Compound & Space group & System & Functional & Remark & Result \\
\hline
Rb$_{3}$Au$_{3}$Sb$_{2}$(0001) & R$\bar{3}$m & from the bulk band edges & ML-r2SCAN+rVV10 & - & ionization energy 2.98 eV \\
LaTa$_{2}$ZnGe$_{2}$ & P4/nmm & - & ML-r²SCAN & - & phonon-limited resistivity at 300 K 39.3 μΩ cm \\
V$_{3}$Rh$_{2}$Y(01$\bar{1}$1) & P$\bar{3}$m1 & - & ML-r²SCAN & - & work function 3.41 eV \\
Rb$_{2}$TiF$_{6}$ & Fdd2 & - & ML-r²SCAN & - & formation energy -3.52 eV/atom \\
P-6m2 MoP(0001) on Pnna BiTaO4(010) & - & - & ML-r2SCAN+rVV10 & this method failed a lab check & work of separation 1.65 J/m² \\
RuBe$_{4}$Si & F$\bar{4}$3m & - & ML-r²SCAN & - & bulk modulus 196 GPa \\
Hf$_{3}$GeAs$_{2}$(001) & Immm & - & ML-r²SCAN & - & work function 3.69 eV \\
Na$_{2}$MnF$_{6}$ & P321 & - & ML-r²SCAN & without LO-TO splitting & highest zone-center phonon frequency 644 cm-1 \\
Zr$_{21}$FeSi$_{10}$ & P6$_{3}$ & - & ML-r²SCAN & - & formation energy -0.73 eV/atom \\
a-Si$_{0.39}$Te$_{0.35}$Mg$_{0.26}$O$_{1.74}$ & - & - & ML-r2SCAN+rVV10 & a learned potential made the glass & Young's modulus 62 GPa \\
LiCa12MgTe16 & P3 & - & ML-r2SCAN+rVV10 & - & bulk modulus 36.7 GPa \\
Ca$_{2}$CeMg$_{3}$Tl$_{6}$O$_{16}$ & R3 & - & ML-r²SCAN & - & mean electron effective mass 0.34 m_e \\
amorphous Ta73Ti23Ba4 oxide & - & - & ML-r²SCAN & a learned potential made the glass & static dielectric constant 20.9 \\
amorphous Si61Li23P16 oxide & - & - & ML-r²SCAN & a learned potential made the glass & static dielectric constant 4.78 \\
Zr2CrPt9 & P4/mmm & (111) surface & ML-r²SCAN & - & work function 4.71 eV \\
HfTiZnN & P6$_{3}$mc & - & ML-r²SCAN & - & formation energy -1.09 eV/atom \\
SiO$_{2}$(0001) (quartz type) covered by Re(0001) & - & - & ML-r2SCAN+rVV10 with HSE06 band edges & - & electron barrier 2.68 eV \\
ScIrMg & Pnma & (302) surface & ML-r²SCAN & - & work function 3.64 eV \\
zircon-structured HfSiO$_{4}$(101) covered by CuZn(110) & - & - & ML-r2SCAN+rVV10 with HSE06 band edges & - & electron barrier 3.51 eV \\
a-Al$_{0.56}$La$_{0.44}$O$_{x}$ & - & - & ML-r2SCAN with HSE06's shift & a learned potential made the glass; this method failed a lab check & predicted Tauc gap 5.76 eV \\
Zr & P6$_{3}$/mmc & dilute Te solute & ML-r²SCAN & - & heat of solution from its element -1.09 eV \\
Ba$_{4}$ScCr$_{3}$Ni$_{4}$S$_{12}$ & P$\bar{1}$ & - & ML-r²SCAN & - & shear modulus 31.7 GPa \\
face-centered cubic Rh & - & dilute Si solute & ML-r²SCAN & - & heat of solution from its element -1.57 eV \\
Sn impurity in Ta at T = 550 K & - & - & ML-r²SCAN & - & free energy of segregation to grain boundaries -0.45 eV \\